A fitted model's guesses for possibly hypothetical materials:

[ML-r2SCAN+rVV10] C22H28CoN2O10 (space group P-1): predicted least direct gap slope with log volume = 0.77 eV
[ML-DFT-r2SCAN] ZrMo2O8 (space group P-3m1): predicted least direct gap slope with log volume = -0.02 eV
[ML-r2SCAN+rVV10] AgScTe2 (space group R3m): predicted least direct gap slope with log volume = 1.29 eV
[ML-r2SCAN+U+rVV10] Cs7Mn2FeCu4Cl17 (space group I4/mcm): predicted least direct gap slope with log volume = 0.39 eV